{"formula": "P4/nmm PrOI(001)/Cmc2_1 Si2N2O(110) heterojunction", "xc": "ML-r2SCAN+rVV10 with HSE06 band edges", "remark": "4f levels left out", "valence band offset Ev(PrOI) − Ev(Si2N2O) [eV]": -0.12}
{"formula": "Pna2_1 MgSiN2(100)/F-43m GaAs(110) heterojunction", "xc": "ML-r2SCAN+rVV10 with HSE06 band edges", "valence band offset Ev(MgSiN2) − Ev(GaAs) [eV]": -1.73}